trigonal barium manganese uranium oxide BaMnUO6 (P-31c), O vacancy hopping, ion charge: -2, path: the easiest by ML-r²SCAN on a learned potential's paths → barrier height for migration 0.9 eV
film of cubic RbF (100) on ferroelectric orthorhombic ZrO2 (100) by ML-r²SCAN+rVV10 with HSE06 band edges → VBO (RbF − ZrO2) -1.6 eV
Pb (111) coating on ε-TaN-structured TaN (11−20) by ML-r²SCAN+rVV10 (remark: this method failed a lab check) → work of interfacial separation per unit area 0.9 J/m2
orthorhombic strontium molybdenum oxide Sr4Mo3O10 (Immm) by ML-r²SCAN+U → shear modulus of elasticity 79 GPa
amorphous Sn0.39Al0.21In0.2Ga0.2O1.695 by ML-r²SCAN+rVV10 (remark: a learned potential made the glass) → density 5.9 g/cc
Ge (111) covered by Nb3Pt by ML-r²SCAN with HSE06 band edges (remark: this method failed a lab check) → n-type Schottky barrier 0.5 eV
Ge (Fm-3m), Ge migration by the vacancy mechanism, path: the easiest by ML-r²SCAN on a learned potential's paths → barrier height for migration 0.3 eV
amorphous Mo49Ta29Zr22 by ML-r2SCAN meta-GGA (remark: a learned potential made the glass) → formation energy per atom 0.2 eV per atom
orthorhombic calcium vanadium oxide Ca2VO3 (Immm) by ML-r²SCAN+rVV10 → predicted band gap 1.8 eV
amorphous Sn71Si18In11 oxide by ML-r²SCAN+rVV10 (remark: a learned potential made the glass) → density 5.8 g/cc
InPtAsO6 (P42nm) by ML-r²SCAN+rVV10 → incompressibility 227 GPa
amorphous Si56Ta22Y22 oxynitride with 28% N by an ML model of a learned potential → density 4.6 g/cc
hexagonal Pt4Ir2Sn2BaCs(20-23) surface (P-6m2) by ML-r²SCAN+rVV10 → vacuum work function 3.5 eV
orthorhombic C4Na4Mo2F2O6 (Pbca) by ML-r²SCAN+rVV10 → effective mass of a hole (m*h) 8 m_e
rhombohedral lithium tantalum niobium oxide Li4TaNb3O12 (R3), H_i defect, in the growth that favours it most by ML-r²SCAN with HSE06 band edges (remark: further charges may be stable) → formation energy ΔEf with the Fermi level at the center of the bandgap -0.1 eV
monolayer BiOCl on Ti3C2Cl2 by ML-r²SCAN+rVV10 → unrelaxed work of separation W_sep 0.2 J/m2
boron in nickel at 700 K by ML-r2SCAN meta-GGA → segregation free energy at grain boundaries (ΔF_seg) -1.6 eV
interface of In0.5625Al0.4375As with Al0.75Ga0.25Sb, coherently strained to (001)-oriented InP by ML-HSE06+SOC (remark: this method failed a lab check) → VBO (In0.5625Al0.4375As − Al0.75Ga0.25Sb) -0.8 eV
interface of Ba0.5Ca0.5ZrO3 with Sr0.5Pb0.5SnO3, coherently strained to (001)-oriented SrHf0.75Ti0.25O3 by an ML model of a dielectric-dependent hybrid+SOC (remark: this method failed a lab check) → VBO (Ba0.5Ca0.5ZrO3 − Sr0.5Pb0.5SnO3) -0.9 eV
amorphous B24C5Co27Fe44 by ML-r2SCAN meta-GGA (remark: a learned potential made the glass) → formation energy per atom 0.0 eV per atom
ZrSe2 monolayer/PdBi2 by ML-r²SCAN+rVV10 with HSE06 band edges (remark: this method failed a lab check) → n-type Schottky barrier 0.2 eV
tetragonal Ba2CaWO6 (001) deposited on tetragonal K2HgO2 (101) by ML-r²SCAN+rVV10 (remark: this method failed a lab check) → interface separation energy 1.0 J/m2
amorphous In53Sn28Nb10Zn9 oxide by ML-r²SCAN+rVV10 (remark: a learned potential made the glass) → formation energy per atom -1.9 eV per atom
amorphous Zn0.7Ti0.3O1.3 by ML-r²SCAN+rVV10 (remark: a learned potential made the glass) → formation energy per atom -2.2 eV per atom